Compound & Symmetry & Theory & Largest local moment [μB] \\
\hline
cubic Mg8Cu2PtO11 & #225 & ML-DFT-r2SCAN & 0.60 \\